Fd-3m ZnAl2S4(111) on R-3m CdCl2(0001)
functional: ML-r2SCAN+rVV10 with HSE06 band edges
ΔEv (ZnAl2S4 relative to CdCl2): 3.6 eV

orthorhombic Bi2TeO6(010)/cubic BaSnO3(110) heterojunction, coincidence cell 2
functional: ML-r2SCAN+rVV10 with HSE06 band edges
ΔEv (Bi2TeO6 relative to BaSnO3): 0.3 eV

cubic RbCl(100)/rhombohedral MgTiO3(0001) heterojunction
functional: ML-r2SCAN+rVV10 with HSE06 band edges
ΔEv (RbCl relative to MgTiO3): -0.3 eV

cubic Cu3VS4(110)/orthorhombic InGaN2(010) [wurtzite (10-10)] heterojunction
functional: ML-r2SCAN+rVV10 with HSE06 band edges
ΔEv (Cu3VS4 relative to InGaN2): 0.3 eV

Fm-3m Na2Se(111) on Fm-3m HfO2(111), fit 2
functional: ML-r2SCAN+rVV10 with HSE06 band edges
ΔEv (Na2Se relative to HfO2): 2.8 eV

orthorhombic SnS(100)/tetragonal Cu2CdSiTe4(001) heterojunction
functional: ML-r2SCAN+rVV10 with HSE06 band edges
ΔEv (SnS relative to Cu2CdSiTe4): -0.3 eV

rhombohedral NaTlO2(10-14)/tetragonal SnO2(100) heterojunction
functional: ML-r2SCAN+rVV10 with HSE06 band edges
ΔEv (NaTlO2 relative to SnO2): 1.0 eV

tetragonal XeIF7(110)/orthorhombic Ba2ZnBi2(011) heterojunction
functional: ML-r2SCAN+rVV10 with HSE06 band edges
ΔEv (XeIF7 relative to Ba2ZnBi2): -3.4 eV

SiO2(101) (P4_32_12)/orthorhombic BiVO4(001) heterojunction
functional: ML-r2SCAN+rVV10 with HSE06 band edges
ΔEv (SiO2 relative to BiVO4): -0.9 eV

orthorhombic Ba2PdF6(100)/perovskite YScO3(110) heterojunction
functional: ML-r2SCAN+rVV10 with HSE06 band edges
ΔEv (Ba2PdF6 relative to YScO3): -0.9 eV

Pm-3m CsCl(100) on I4/mcm Ba3TiS5(001)
functional: ML-r2SCAN+rVV10 with HSE06 band edges
ΔEv (CsCl relative to Ba3TiS5): -3.2 eV

monoclinic Mg3P2O8(011)/cubic BaSnO3(100) heterojunction, coincidence cell 3
functional: ML-r2SCAN+rVV10 with HSE06 band edges
ΔEv (Mg3P2O8 relative to BaSnO3): -1.1 eV

rhombohedral MgAl2Se4(0001)/L-Mg2NF(001) heterojunction
functional: ML-r2SCAN+rVV10 with HSE06 band edges
ΔEv (MgAl2Se4 relative to Mg2NF): -0.6 eV

chalcopyrite CuAlTe2(001)/trigonal MgAl2C2(10-11) heterojunction
functional: ML-r2SCAN+rVV10 with HSE06 band edges
ΔEv (CuAlTe2 relative to MgAl2C2): -0.7 eV

pyrochlore La2Zr2O7(110)/monoclinic BiVO4(010) heterojunction
functional: ML-r2SCAN+rVV10 with HSE06 band edges
ΔEv (La2Zr2O7 relative to BiVO4): 0.0 eV

trigonal CaSb2O6(11-20)/cubic ZnS(110) heterojunction
functional: ML-r2SCAN+rVV10 with HSE06 band edges
ΔEv (CaSb2O6 relative to ZnS): -2.4 eV

P63/mmc MoTe2(0001) on P63/mmc Al5C3N(0001)
functional: ML-r2SCAN+rVV10 with HSE06 band edges
ΔEv (MoTe2 relative to Al5C3N): -0.1 eV

orthorhombic BaMgF4(010)/orthorhombic LaScO3(100) heterojunction
functional: ML-r2SCAN+rVV10 with HSE06 band edges
ΔEv (BaMgF4 relative to LaScO3): -3.4 eV

P4/nmm SnO(001) on P4/nmm BaHfN2(001)
functional: ML-r2SCAN+rVV10 with HSE06 band edges
ΔEv (SnO relative to BaHfN2): -0.1 eV

cubic BaO(100)/hexagonal InGaO3(0001) heterojunction
functional: ML-r2SCAN+rVV10 with HSE06 band edges
ΔEv (BaO relative to InGaO3): 3.2 eV

cubic AlP(110)/wolframite InNbO4(110) heterojunction
functional: ML-r2SCAN+rVV10 with HSE06 band edges
ΔEv (AlP relative to InNbO4): 2.7 eV

cubic GaP(110)/fluorite-type UN2(110) heterojunction
functional: ML-r2SCAN+rVV10 with HSE06 band edges
ΔEv (GaP relative to UN2): 0.7 eV

cubic SrS(100)/rhombohedral LiRhO2(10-14) heterojunction
functional: ML-r2SCAN+rVV10 with HSE06 band edges
ΔEv (SrS relative to LiRhO2): -0.4 eV

tetragonal KGa3(112)/cubic Ge(100) heterojunction, coincidence cell 3
functional: ML-r2SCAN+rVV10 with HSE06 band edges
ΔEv (KGa3 relative to Ge): -0.1 eV